Calculated results with some random noise added

| Crystal | Symmetry | Case | Theory | Remark | Result |
|---|---|---|---|---|---|
| 2H-WSe2 | P63/mmc | Cl on Se's site next to Cl on Se's site | approximate DFT-HSE06 | - | complex binding energy (neutral defects, positive if bound) 0.69 eV |
| C | Fd-3m | Al on C's site next to interstitial H | approximate DFT-HSE06 | - | complex binding energy (Al_C^1- + H_i^1+ → (Al_C–H_i)^0, positive if bound) 2.91 eV |
| CaF2 | Fm-3m | In migration by the interstitial mechanism, fluorite-type, charge +1 | approximate DFT-r2SCAN | r2SCAN's barrier changed by -0.34 eV from the smaller supercell to the larger, so it may not be converged in the cell's size | three-dimensional migration energy 1.79 eV |
| 4H-SiC | P63mc | F on C's site next to Ga on Si's site | approximate DFT-HSE06 | - | ε(2+/0) − E_v 1.36 eV |
| alpha-quartz germanium(IV) oxide | - | vacancy-hydrogen pair (Vac_O–H_i) | approximate DFT-HSE06 | - | ε(1+/1-) − E_v 4.65 eV |
| alpha-quartz silicon(IV) oxide | P3_221, trigonal | silicon vacancy defect (VSi) | approximate DFT-HSE06 | the host may rearrange around v_Si(-2) | E_c − ε(0/2-) 3.77 eV |
| orthorhombic hafnium(IV) oxide | Pca2_1, orthorhombic | carbon-titanium pair (CO–TiHf) | approximate DFT-HSE06 | - | complex binding energy (C_O^2- + Ti_Hf^0 → (C_O–Ti_Hf)^2-, positive if bound) 0.67 eV |
| C-type scandium sesquioxide | - | nitrogen-nitrogen pair (NO–NO) | approximate DFT-HSE06 | - | complex binding energy (N_O^0 + N_O^1+ → (N_O–N_O)^1+, positive if bound) 3.11 eV |
| bixbyite yttrium sesquioxide | - | interstitial helium (He_i) diffusion, q=0 | approximate DFT-r2SCAN | - | three-dimensional migration energy 0.98 eV |
| β-gallium sesquioxide | C2/m, monoclinic | germanium-hafnium pair (GeGa–HfGa) | approximate DFT-HSE06 | - | complex binding energy (E_F at midgap, positive if bound) -0.78 eV |
| fcc nickel | - | migration of the Ge_Ni–Vac_Ni pair | approximate DFT-r2SCAN | - | three-dimensional migration energy 1.35 eV |
| diamond cubic Si | Fd-3m | Al on Si's site next to In on Si's site | approximate DFT-HSE06 | - | complex binding energy (neutral defects, positive if bound) 0.74 eV |